Calculated results with some random noise added

Compound, Symmetry, Case, Method, "Complex binding energy, In_Hf(0) + H_i(+1) → In_Hf–H_i(+1) [eV]"
monoclinic HfO2, P21/c, interstitial H beside an In atom occupying a Hf site, approximate HSE06, 0.47